film of Bi3Hf on ZrO2, with 2 interfacial O atoms per nm²; ML-r2SCAN meta-GGA (remark: a learned potential made the glass); unrelaxed work of separation: 2.30 J/m²
amorphous Mg46Si34Ta20 oxynitride with 21% N; ML-r2SCAN meta-GGA (remark: a learned potential made the glass); formation energy: -2.51 eV/atom
amorphous Ge40As17Te43; ML-r2SCAN meta-GGA (remark: a learned potential made the glass); static dielectric constant: 25.7
MnBi2Te4 bilayer; ML-r2SCAN+rVV10 (remark: this method failed a lab check); work of separation: 0.301 J/m²
I4/mmm TaNi2(110) on P-4m2 CdZnTe2(112) [zincblende (110)]; ML-r2SCAN+rVV10 with HSE06 band edges (remark: this method failed a lab check); electron barrier: 0.43 eV
Gd2La6O11 (space group P6_3mc); ML-r2SCAN meta-GGA; mean electron mass: 1.93 electron masses
Mg2Pd2MnBa (space group P-4m2); ML-r2SCAN meta-GGA; energy of formation: -0.45 eV per atom
Li3CuO3 (space group P-1); ML-r2SCAN meta-GGA; mean electron mass: 2.9 electron masses
(010) AgBaSbSe3 surface (space group C2/c); an ML model of the study of adsorption in HSE06+D4 (starting from r2SCAN's structures); adsorption energy of CH3 by HSE06+D4: 1.42 eV
SbO(AsO4) (space group Pnma), (001) surface; ML-r2SCAN meta-GGA; ionization potential: 8.28 eV
amorphous Ge44Te33S23; ML-r2SCAN meta-GGA (remark: a learned potential made the glass); static dielectric constant: 22.0
1L HfS2/In(001); ML-r2SCAN+rVV10 with HSE06 band edges (remark: this method failed a lab check); electron barrier: 0.27 eV
Be2LaB3O8 (space group Cc); ML-r2SCAN+rVV10; estimated band gap: 5.30 eV
Pt3Ga3Y2La (space group Amm2); ML-r2SCAN meta-GGA; plasma frequency: 3.83 eV
NpDy6O12 (space group R-3), V(O) center, in the growth that favours it most; ML-r2SCAN with HSE06 band edges (remark: further charges may be stable); formation energy with Fermi level in mid gap: 0.02 eV
monoclinic Nb2O5(001)/rhombohedral Te4O9(0001) interface; ML-r2SCAN+rVV10 with HSE06 band edges; valence offset (film less substrate): -0.66 eV
Tb2BiCuS5 (space group Pnma), (101) surface, from the bulk band edges; ML-r2SCAN meta-GGA (remark: 4f levels left out); ionization potential: 5.53 eV
InxAl1−xP (x = 0.625)/ZnS0.3125Se0.5625Te0.125 heterojunction, coherently strained to (110)-oriented GaAs; ML-HSE06 + SOC (remark: this method failed a lab check); electron barrier from the first layer into the second: -0.15 eV
(111) TiSrNd2O6 surface (space group P2_1/c); ML-r2SCAN meta-GGA; surface energy: 0.95 J/m²
ZrSiO4(101) (zircon structure)–Ti(0001) interface; ML-r2SCAN+rVV10 with HSE06 band edges; electron barrier: 1.78 eV
1L PbI2/Ta2Se; ML-r2SCAN+rVV10; unrelaxed work of separation: 0.22 J/m²
(100) TaRuN2 surface (space group P2_1/m); ML-r2SCAN meta-GGA; work function: 4.51 eV
SeTa2Co (space group Immm); ML-r2SCAN meta-GGA; energy of formation: -0.30 eV per atom
rock-salt KI(100)/rhombohedral RbLaO2(10-14) interface; ML-r2SCAN+rVV10 with HSE06 band edges; valence offset (film less substrate): -0.81 eV
Ti2Cu3/ZnO(0001); ML-r2SCAN meta-GGA; interface energy: -2.84 J/m²
KI3O12Se2 (space group Ima2); ML-r2SCANh (remark: without LO-TO splitting); top optical phonon: 932 cm⁻¹
YSi(111) (CrB structure)–Zn(0001) interface; ML-r2SCAN+rVV10 (remark: this method failed a lab check); work of separation: 1.65 J/m²
AlxGa1−xP (x = 0.75)/AlxGa1−xP (x = 0.625) heterojunction, coherently strained to (001)-oriented GaP; ML-HSE06 + SOC (remark: this method failed a lab check); hole barrier from the first layer into the second: -0.08 eV
CeLi2N2 (space group I4/mmm); ML-HSE06 hybrid DFT; estimated band gap: 2.17 eV
amorphous Bi oxynitride with 33% N; ML-r2SCAN meta-GGA (remark: a learned potential made the glass); static dielectric constant: 27.4
Ta5As4 on Si(110); ML-r2SCAN with HSE06 band edges (remark: this method failed a lab check); electron barrier: 0.51 eV
GaZn5La5Ca (space group C2/m); ML-r2SCAN meta-GGA; bulk modulus: 44.1 GPa